Machine-learning estimates for materials that may not exist.

Compound & Symmetry & Method & G [GPa] \\
\hline
PdV2Se5 & C2/m & ML-r2SCAN meta-GGA & 17.8 \\